Q: What does ML-DFT-r2SCAN give for RhZnMn (space group P2_1/m)?
A: The volume dependence of the magnetic moment, ∂ln m/∂ln V is 0.55.